Surrogate-model predictions

GeO2 (P42/mnm), interstitial B atoms in charge state +3, rutile / surrogate r2SCAN / migration barrier 0.99 eV